ML-r²SCAN gives TiNbO<sub>4</sub> [I-4m2, No. 119] a mean acoustic wave velocity of 4.08 km/s.

ML-r²SCAN+U predicts that Ce<sub>2</sub>NbPO<sub>8</sub> [I4<sub>1</sub>/amd, No. 141] has a m*<sub>DOS</sub> (electrons) of 5.2 m_0.

ML-r²SCAN+rVV10 with HSE06 band edges predicts that Pnma Cd2GeAs4(001) on Pbcn Rh2O3(100) has a conduction band offset of Cd<sub>2</sub>GeAs<sub>4</sub> with respect to Rh<sub>2</sub>O<sub>3</sub> of -0.84 eV.

ML-r²SCAN+rVV10 gives Cs<sub>2</sub>RbNa<sub>6</sub>Ga<sub>3</sub>S<sub>9</sub> [P-1, No. 2] a c-axis hole effective mass of 2.82 m_0.

ML-r²SCAN predicts that Cu<sub>2</sub>PdAl [Fmmm, No. 69] has a Young modulus of 130 GPa.

ML-r²SCAN predicts that VMn<sub>3</sub>Ru<sub>4</sub> [Pmmm, No. 47] has an Im ε<sub>inter</sub> at ħω = 0.75 eV of 49.8.

ML-r²SCAN predicts that Hf<sub>6</sub>Ga<sub>12</sub>P<sub>13</sub>S<sub>9</sub> [Pmm2, No. 25] has an Im ε<sub>inter</sub> at ħω = 0.5 eV of 2.49.

ML-r²SCAN predicts that HfTiB [P4/mbm, No. 127] has a net spin moment of 0.001 μB/atom.

ML-r²SCAN gives Zr<sub>6</sub>C<sub>5</sub>O [C2/m, No. 12] a λ<sub>dip</sub> (reflectance) of 651 nm.

ML-r²SCAN gives Ho2Ni2Ga [Cmmm] an Im ε<sub>inter</sub> at ħω = 2 eV of 16.1.

ML-r²SCAN predicts that MnPdCl6 [R-3] has a lattice vibrational free energy at 100 K of 30.1 meV/atom.

ML-r²SCAN+rVV10 shifted to the HSE06 gap predicts that Tl<sub>2</sub>AgSrBr<sub>5</sub> [Cmc2<sub>1</sub>, No. 36] has a long-wavelength refractive index of 2.05.

ML-r²SCAN+rVV10 gives amorphous 57.1HfO<sub>2</sub>–27.9La<sub>2</sub>O<sub>3</sub>–15Ta<sub>2</sub>O<sub>5</sub> (mol%) (remark: a learned potential made the glass) an avg. bond length of 2.254 Å.

ML-r²SCAN+rVV10 and r²SCAN gives CsYSnS4 [P212121] a maximum energy harvesting figure of merit of 0.07 GPa.

ML-r²SCAN+rVV10 predicts that amorphous 54ZrO<sub>2</sub>–46SrO (mol%) (remark: a learned potential made the glass) has an average coordination number of the cations of 6.22.

ML-r²SCAN predicts that K<sub>2</sub>SbF<sub>5</sub> [P2<sub>1</sub>2<sub>1</sub>2<sub>1</sub>, No. 19] has a linear pressure coefficient of E<sub>g</sub> of -8 meV/GPa.